Surrogate-model predictions

At the estimated HSE level, the Sn$_{Ga}$-Sr$_{Ga}$ associate in gallium arsenide shows an association energy (isolated defects minus complex) for Sn$_{Ga}^{1+}$ + Sr$_{Ga}^{1-}$ ⇌ (Sn$_{Ga}$-Sr$_{Ga}$)$^{0}$ of 0.27 eV. At the ML-predicted HSE level, Sr on Si's site next to interstitial C in α-quartz SiO2 (P3221) shows an association energy (isolated defects minus complex) for neutral pair from neutral constituents of 4.96 eV. According to surrogate HSE, the Re$_{Ti}$-Si$_{O}$ associate in rutile titanium dioxide (P4$_{2}$/mnm, #136) has an association energy (isolated defects minus complex) for neutral pair from neutral constituents of 1.09 eV. At the ML-estimated HSE level, the As$_{N}$-Mg$_{Al}$ associate in aluminum nitride shows an association energy (isolated defects minus complex) for As$_{N}^{3+}$ + Mg$_{Al}^{0}$ ⇌ (As$_{N}$-Mg$_{Al}$)$^{3+}$ of 2.3 eV. According to ML-HSE, Mg on Si's site next to interstitial C in beta-Si3N4 (P63/m) has an association energy (isolated defects minus complex) for Mg$_{Si}^{2-}$ + C$_{i}^{1+}$ ⇌ (Mg$_{Si}$-C$_{i}$)$^{1-}$ of 1.9 eV. According to ML-HSE, the Fe$_{i}$-H$_{i}$ associate in o-hafnia (Pca2$_{1}$, #29) has an association energy (isolated defects minus complex) for Fe$_{i}^{0}$ + H$_{i}^{1-}$ ⇌ (Fe$_{i}$-H$_{i}$)$^{1-}$ of 0.34 eV. According to ML-estimated HSE, the Re$_{La}$-Sn$_{La}$ associate in rhombohedral LAO has an association energy (isolated defects minus complex) for Fermi energy at the valence band edge of -0.02 eV. According to ML-predicted HSE, N on Si's site next to interstitial K in diamond cubic Si (Fd-3m) has an association energy (isolated defects minus complex) for Fermi energy at the conduction band edge of 1.21 eV. According to ML-HSE, the Cl$_{P}$-Mg$_{In}$ associate in indium phosphide has an association energy (isolated defects minus complex) for Cl$_{P}^{2+}$ + Mg$_{In}^{1-}$ ⇌ (Cl$_{P}$-Mg$_{In}$)$^{1+}$ of 1.02 eV. According to ML-estimated HSE, the In$_{W}$-P$_{W}$ associate in tungstenite (tungsten disulfide) (P6$_{3}$/mmc, #194) has an association energy (isolated defects minus complex) for In$_{W}^{1-}$ + P$_{W}^{1-}$ ⇌ (In$_{W}$-P$_{W}$)$^{2-}$ of -0.04 eV. According to ML-estimated HSE, the Li$_{Ga}$-Ga$_{i}$ associate in beta-gallium(III) oxide has an association energy (isolated defects minus complex) for Li$_{Ga}^{2-}$ + Ga$_{i}^{3+}$ ⇌ (Li$_{Ga}$-Ga$_{i}$)$^{1+}$ of 4.16 eV. At the estimated HSE level, interstitial Be next to interstitial H in wurtzite GaN (P63mc) shows an association energy (isolated defects minus complex) for Be$_{i}^{2+}$ + H$_{i}^{1-}$ ⇌ (Be$_{i}$-H$_{i}$)$^{1+}$ of 2.06 eV.